{"formula": "La(HSO₄)₃", "sg": "P6₃, No. 173", "xc": "ML-r²SCAN+U and HSE06", "intensity of the strongest IR band [km/mol]": 4944}
{"formula": "Ca₃NiPtO₆", "sg": "R3̄c, No. 167", "xc": "ML-r2SCAN meta-GGA", "intensity of the strongest IR band [km/mol]": 1350}